Estimates, from a fitted model

Columns: ML-estimated Debye temperature [kelvin]; ML-estimated hardness [GPa]; ML-estimated highest phonon frequency ω_max [cm^-1]; ML-estimated thermal conductivity [W/(m K)]; ML-estimated fusion temperature [K]
rhodium oxide (Rh3O4) | 462, 14.6, 633, 16.1, 1700
RuNi2B0.75Sb0.25 | 362, 7.8, 555, 11.6, 1500
Ce-Bi-Ir compound Ce2BiIr9 | 208, 6.5, 236, 7.1, 2000
Sr-Ti compound Sr0.5Ti0.5 | 189, 0.84, 212, 10.2, 1100
I4/mcm AsNO3 | 284, 2.70, 1393, 3.42, 570
yttrium lithium antimonide (Y2Li2Sb3) | 273, 2.95, 301, 1.67, 1600
Sn6Te10Pb | 150, 0.94, 156, 0.58, 800
HfCaTaN3 | 510, 19.5, 665, 14.1, 2600
BiOTbV | 221, 4.08, 429, 2.96, 1700
Au-Fe compound AuFe2 | 272, 2.87, 249, 35.7, 1400
Gd-In-Au compound GdIn4Au2 | 199, 2.55, 183, 25.2, 1100
ytterbium zinc arsenide (YbZnAs2) | 240, 3.78, 220, 2.36, 1400
magnesium platinum arsenide (Mg4Pt7As6) | 216, 4.39, 292, 7.9, 1300
Co5Pd2Ge | 352, 4.09, 277, 21.5, 1400
thulium bismuth oxide (TmBiO3) | 289, 5.3, 617, 1.50, 1700
Ti-V compound Ti0.16V0.84 | 378, 3.18, 291, 17.0, 1800